Calculated results with some random noise added

[approximate DFT-HSE06] Si (silicon), Sn hopping between interstitial positions, q=+2: migration barrier (in all three dimensions) = 0.69 eV
[approximate DFT-r2SCAN] ZnS (space group F-43m), Ag migration by the interstitial mechanism, zinc-blende, charge +1: migration barrier (in all three dimensions) = 0.22 eV
[approximate DFT-HSE06] orthorhombic HfO2 (hafnia) (space group Pca21), W hopping between interstitial positions, polar orthorhombic, q=+2: migration barrier (along [1 0 0]) = 3.35 eV
[approximate DFT-HSE06] cubic BN (boron nitride) (space group F-43m), S hopping between interstitial positions, zinc-blende, q=+2, unpaired electrons: 2 (remark: If the spin changes on the way, to 0 unpaired electrons, the barrier in r2SCAN could be as low as 4.10 eV; If the spin changes on the way, to 0 unpaired electrons, the barrier in HSE06 could be as low as 4.08 eV): migration barrier (in all three dimensions) = 4.62 eV